Estimated by a model fitted to DFT

Q: What does ML-estimated HSE06 give for As on N's site next to interstitial Fe in wurtzite GaN (P63mc)?
A: The neutral-state association energy is 0.25 eV.

Q: What does surrogate HSE06 give for indium at a hafnium site next to interstitial nickel in monoclinic HfO2?
A: The association energy for In_Hf(-1) + Ni_i(+2) → In_Hf–Ni_i(+1) is 0.82 eV.

Q: What does ML-HSE06 give for Ge on Si's site next to Ru on C's site in 3C-SiC (F-43m)?
A: The binding energy for Ge_Si(0) + Ru_C(+4) → Ge_Si–Ru_C(+4) is 0.05 eV.